# Predictions of a model fitted to DFT for real and hypothetical materials

| Compound | Space group | System | Functional | Anharmonic linewidth/frequency (heat-capacity-weighted, %) |
|---|---|---|---|---|
| Sr3MgGe2O8 | C2/c | at 300 K | ML-r2SCAN meta-GGA | 5.1 |
| Be2GeMnS4 | #121 | at T = 300 K | ML-r2SCAN meta-GGA | 1.1 |
| HfO6PaSc | #102 | at T = 300 K | ML-r2SCAN meta-GGA | 2.0 |
| Ir2P2Ra | #154 | at T = 300 K | ML-r2SCAN meta-GGA | 0.5 |
| AgNbRb2Se4 | #70 | at T = 300 K | ML-r²SCAN+rVV10 | 6.5 |
| F12Ga3Na2Zn | #2 | at T = 300 K | ML-r2SCAN meta-GGA | 7.2 |
| Ag2Bi2O5Se2Sr3 | #139 | at T = 300 K | ML-r2SCAN meta-GGA | 6.9 |
| As2MgO6 | #193 | at T = 300 K | ML-r2SCAN meta-GGA | 1.1 |
| GeO32VW7Y7 | #1 | at T = 300 K | ML-r²SCAN+U | 2.3 |
| Ca4GeSe5 | #79 | at T = 300 K | ML-r²SCAN+rVV10 | 3.8 |
| As6CsKO16 | #8 | at T = 300 K | ML-r2SCAN meta-GGA | 2.3 |
| LaMgO4Y | #19 | at T = 300 K | ML-r2SCAN meta-GGA | 3.2 |